All results below come from a machine-learned surrogate that estimates what the named method would give; none is a calculation or measurement. Some random noise has been added.

The entry for the W(110)-on-HfC(001) (rock salt structure) interface carrying 2.3 atoms/nm² of H (remark: this method has passed no lab check, and failed one on pairs that react) records the ML-estimated r2SCAN+rVV10 interfacial work of separation as 3.3 J m⁻².
Density functional theory with ML-estimated r2SCAN+rVV10 puts the relaxed separation energy per unit area for an interface holding B at a coverage of 1/4 ML between Ru(0001) and LiF(001) (rock salt structure) (remark: this method failed a lab check: a work of adhesion's change between two substrates) at 0.6 J m⁻².
The E_bind (neutral pair from neutral constituents, positive if bound) obtained with ML-estimated HSE06 for an Ag dopant on a B site adjacent to a Sc interstitial in zinc blende BAs is 2.3 eV.
For the segregation energy (negative when the best interface site is more stable than a site inside the semiconductor) for the TaSn<sub>2</sub>/SiGe(100) interface with substitutional Be on the Si site (remark: an idealized interface), the ML-estimated r2SCAN value is -1.19 eV.
ML-estimated HSE06 puts the binding energy (neutral defects, energy cost of separating the pair) for copper at an interstitial site neighboring nitrogen-site rhenium in Si2N2O (Cmc21, No. 36) at 4.10 eV.
If you need the best-site segregation energy (interface minus semiconductor interior) for an interstitial Al atom sitting between the ScNiGa<sub>2</sub> film and the Si(100) surface (remark: an idealized interface), ML-estimated r2SCAN gives about -2.04 eV.
Method: ML-estimated HSE06; property: Eb (neutral defects, positive = bound); structure: the N_Si–Ag_i complex in diamond cubic Si (Fd-3m); value: about 1.4 eV.
Checked the ML-estimated r2SCAN+rVV10 interfacial work of separation for Ag(111) bonded to Zr-terminated ZrB<sub>2</sub>(0001) (aluminium diboride structure) with O impurities at 1.3e15 cm⁻² in between (remark: this method has passed no lab check, and failed one on pairs that react) and got 0.9 J m⁻².
